Rough figures, taken from calculations and perturbed at random

* cubic scandium sesquioxide (space group Ia-3, No. 206), N(O)–Si(Sc): approximate hybrid DFT (HSE06) E_c − ε(0/2-) 0.57 eV
* 4H-SiC (space group P63mc), Ge on Si's site next to Sc on Si's site: approximate hybrid DFT (HSE06) E_c − ε(0/1-) 2.89 eV
* monoclinic indium gallium zinc oxide (space group P2/m, No. 10), point defect W(In), ordered alloy structure: approximate hybrid DFT (HSE06) (remark: W_In(+3) may not be converged) E_c − ε(3+/2+) 0.73 eV
* β-gallium sesquioxide, Hf(Ga)–Li(Ga): approximate hybrid DFT (HSE06) E_c − ε(0/1-) 2.9 eV
* cubic yttrium sesquioxide, Ca(Y)–V(Y): approximate hybrid DFT (HSE06) (remark: Ca_Y–v_Y(+2) can rearrange into a lower defect; the host may rearrange around Ca_Y–v_Y(+2); the host may rearrange around Ca_Y–v_Y(+1)) E_c − ε(2+/1+) 5.45 eV